1. NaZnSnSb in P212121, (100) surface, from the bulk band edges: ML-r²SCAN VBM depth below vacuum 3.58 eV
2. Ta4C3SCl in P3m1, (10-12) surface plane: ML-r²SCAN surface energy per unit area 0.97 J/m2